Task: estimate the ML-r²SCAN+rVV10 result for NaSr2CeBr6 [R3].
Answer: hole mass 37 m0

Q: What does ML-r²SCAN give for LuSc3O6 [P-4m2]?
A: The hole mass is 2.4 m0.

Task: estimate the ML-r²SCAN+U result for RaSrMn2O6 (radium strontium manganese oxide) [P6_3/mmc, hexagonal].
Answer: hole mass 2.9 m0

Q: What does ML-r²SCAN+U give for Mg7NiSi4O16 [P-1, triclinic]?
A: The hole mass is 12 m0.

Q: What does ML-r²SCAN+rVV10 give for LaY2O3(OH)Se [R-3m]?
A: The hole mass is 1.3 m0.

Task: estimate the ML-r²SCAN result for Mg7NiSb8Cl8O16 [Pc].
Answer: hole mass 8 m0

Task: estimate the ML-r²SCAN result for NaCuIn2Te4 [I-4].
Answer: hole mass 0.7 m0

Q: What does ML-r²SCAN give for In2ClF [Pmc2_1, orthorhombic]?
A: The hole mass is 0.5 m0.

Task: estimate the ML-r²SCAN result for BaAcScZrO6 [P1, triclinic].
Answer: hole mass 2.8 m0

Task: estimate the ML-r²SCAN result for BaMnTe2S8 [P-3, trigonal].
Answer: hole mass 1.0 m0

Q: What does ML-r²SCAN give for ZrTiFe2Ir2Al2 [P-4m2, tetragonal]?
A: The hole mass is 0.5 m0.

Q: What does ML-r²SCAN+U give for CaYHfMnO6 [P31m]?
A: The hole mass is 4 m0.

Q: What does ML-r²SCAN give for ZnTiO3 [Ima2]?
A: The hole mass is 2.2 m0.

Q: What does ML-r²SCAN give for Cs2NaGdF6 (cesium sodium gadolinium fluoride) [P2_1/c, monoclinic]?
A: The hole mass is 25 m0.

Q: What does ML-r²SCAN give for KCeVO5 (potassium cerium vanadium oxide) [C2/c, monoclinic]?
A: The hole mass is 2.8 m0.

Q: What does ML-r²SCAN give for NaAg3Th2O6 (sodium silver thorium oxide) [C2/m, monoclinic]?
A: The hole mass is 2.7 m0.

Task: estimate the ML-r²SCAN+U result for GaVSe2O8 [P2_1/c, monoclinic].
Answer: hole mass 6 m0

Q: What does ML-r²SCAN give for Rb5Ca2IrCl2F11 [I4/mmm, tetragonal]?
A: The hole mass is 11 m0.

Q: What does ML-r²SCAN+rVV10 give for CsSeH [P2_1/m, monoclinic]?
A: The hole mass is 1.5 m0.

Task: estimate the ML-r²SCAN result for RbTlCdInF9 [P-31c, trigonal].
Answer: hole mass 15 m0

Q: What does ML-r²SCAN, averaged at 300 K, over all directions give for Na5Fe5Te4S6 [I-42d, tetragonal]?
A: The avg. mh* is 2.1 m0.

Task: estimate the ML-r²SCAN+rVV10 result for CoSF [P3m1, trigonal].
Answer: hole mass 2.9 m0

Q: What does ML-r²SCAN+U give for LiPuClF3 [C2/c, monoclinic]?
A: The hole mass is 38 m0.

Task: estimate the ML-r²SCAN result for CaLuO(BO3) [Pnma].
Answer: hole mass 2.7 m0